ML estimates for real and hypothetical materials (not calculations).

Ca3HfMg42Ti2 (P3m1) | ML-DFT (r2SCAN) | elastic shear modulus 23.6 GPa
Hf5Mo4Ag (P4/mmm) | ML-DFT (r2SCAN) | elastic shear modulus 43.2 GPa
Cd2SbBr (I-42d) | ML-r2SCAN+rVV10 | elastic shear modulus 6.8 GPa
Ca2Lu4NiTeO11 (P21/c) | ML-DFT (r2SCAN) | elastic shear modulus 62 GPa